Machine-learning estimates, not calculations

compound	method	remark	work of separation (WoS) [J/m^2]
bismuth iridate (111) deposited on CaAgP(10-10)	ML-predicted r2SCAN+rVV10	this method failed a lab check: work of separation	2.01
NdCd(100) deposited on cobalt disulfide (100)	ML-predicted r2SCAN+rVV10	-	4.53
P21/m Ta2Se3(10-1) on P4/mbm Hf3Ge2(100)	ML-predicted r2SCAN+rVV10	-	1.5
LuMg(110) deposited on cubic zinc sulfide (110)	ML-predicted r2SCAN+rVV10	this method failed a lab check: work of separation	2.13